Task: estimate the ML-r2SCAN+rVV10 with HSE06 band edges result for a Pd (111) contact to BiF3 (010) (remark: this method failed a lab check).
Answer: electron barrier 2.0 eV

Task: estimate the ML-DFT (r2SCAN) result for NaHg5Ti12O30 in Amm2.
Answer: bulk modulus 148 GPa